MnO₃Ti (space group R3̄), migration of the O vacancy, ion charge: -2, path: the easiest | ML-r²SCAN+U on a learned potential's paths | activation barrier for hopping 0.75 eV